Within ML-r²SCAN+rVV10, amorphous cobalt-germanium (27 at.% Co and 73 at.% Ge, density 2.182 g/cm³) (remark: a learned potential made the glass) is found to have a Young's modulus of 94 GPa.

a-Si₁₅.₇Zr₁₀.₈Mg₈.₇Sr₆.₂O₃₉.₈N₁₈.₇ was studied in ML-r²SCAN+rVV10 (remark: a learned potential made the glass), where its Young's modulus equals 111 GPa.